Estimates for ideal, clean interfaces

compound  theory  remark  separation work [J m⁻²]
hexagonal Ta3AlC2(0001)/cubic CdS(111)A stack  estimated r2SCAN+rVV10  this method failed a lab check: work of separation  2.51
tetragonal CuInS2(110)/cubic ErAuSn(110) stack  estimated r2SCAN+rVV10  -  1.54